Rough figures, taken from calculations and perturbed at random

approximate HSE06 predicts that a complex of La on the Hf site and Si replacing a Hf atom in polar orthorhombic HfO2 (remark: the host may rearrange around La_Hf–Si_Hf(+2); the host may rearrange around La_Hf(+1)) has a fixed-charge binding energy for La_Hf(+1) + Si_Hf(+1) → La_Hf–Si_Hf(+2) of 0.57 eV.